Estimates for ideal, clean interfaces

[ML-estimated r²SCAN+rVV10] cubic YbHg(110)/cubic niobium(110): interfacial work of separation = 2.5 J m⁻²